Rough figures, taken from calculations and perturbed at random

[approximate HSE06] diamond cubic silicon [Fd-3m], substitutional Se complexed with substitutional Se: binding energy Eb (positive = bound) for (Se_Si-Se_Si)[+] from Se_Si[0] + Se_Si[+] = 1.93 eV
[approximate HSE06] alpha-aluminium oxide [R-3c], substitutional Ga impurity at the Al site complexed with a substitutional Mg impurity at the Al site: binding energy Eb (positive = bound) for (Ga_Al-Mg_Al)[0] from Ga_Al[0] + Mg_Al[0] = -0.24 eV
[approximate HSE06] alpha-gallium(III) nitride, substitutional C impurity at the N site complexed with a substitutional In impurity at the Ga site: binding energy Eb (positive = bound) for neutral defects = 0.09 eV
[approximate HSE06] β-Ga2O3 [C2/m], Mg on Ga's site next to N on O's site: binding energy Eb (positive = bound) for (Mg_Ga-N_O)[3+] from Mg_Ga[-] + N_O[4+] = 2.2 eV
[approximate HSE06] baddeleyite (zirconium oxide), substitutional Al impurity at the Zr site complexed with a substitutional Cl impurity at the O site: binding energy Eb (positive = bound) for EF at midgap = 1.65 eV
[approximate HSE06] baddeleyite-type hafnium dioxide, substitutional Ca impurity at the Hf site complexed with a substitutional Ti impurity at the Hf site: binding energy Eb (positive = bound) for (Ca_Hf-Ti_Hf)[2-] from Ca_Hf[2-] + Ti_Hf[0] = 0.41 eV
[approximate HSE06] quartz (silicon dioxide) [P3221], substitutional B impurity at the Si site complexed with a substitutional C impurity at the O site: binding energy Eb (positive = bound) for (B_Si-C_O)[2-] from B_Si[-] + C_O[-] = -0.77 eV
[approximate HSE06] wurtzite zinc(II) oxide [P63mc], substitutional Ga impurity at the Zn site complexed with a substitutional Na impurity at the Zn site (remark: a level of Na_Zn may be missing): binding energy Eb (positive = bound) for EF at the CBM = 0.66 eV
[approximate HSE06] InGaZnO4 (IGZO) [P2/m], substitutional N impurity at the O site complexed with a missing Ga atom, ordered alloy structure (remark: the host may rearrange around N_O–v_Ga(0); the host may rearrange around v_Ga(0); v_Ga can rearrange into a lower defect): binding energy Eb (positive = bound) for (N_O-V_Ga)[0] from N_O[0] + V_Ga[0] = 2.97 eV
[approximate HSE06] 4H-silicon carbide, C antisite on the Si site complexed with an interstitial N atom (remark: C_Si–N_i(+2) can rearrange into a lower defect; the host may rearrange around C_Si–N_i(+2); C_Si–N_i can rearrange into a lower defect; N_i can rearrange into a lower defect): binding energy Eb (positive = bound) for (C_Si-N_i)[2+] from C_Si[0] + N_i[2+] = 3.35 eV
[approximate HSE06] bixbyite indium sesquioxide, interstitial F atom complexed with an interstitial F atom (remark: F_i–F_i can rearrange into a lower defect; F_i can rearrange into a lower defect): binding energy Eb (positive = bound) for (F_i-F_i)[-] from F_i[-] + F_i[0] = 0.53 eV
[approximate HSE06] A-type lanthanum(III) oxide, substitutional Zr impurity at the La site complexed with a missing La atom (remark: a level of Zr_La(0) may be missing): binding energy Eb (positive = bound) for (Zr_La-V_La)[3-] from Zr_La[0] + V_La[3-] = 0.42 eV